Formula; Space group; Theory; Spectral width of the hyperbolic regime [eV]
Y8InS4; I4/m; ML-r2SCAN+rVV10; 0.000
Ga3Hf2Pd2Pt4Y; Pmn21, no. 31; ML-r2SCAN; 0.008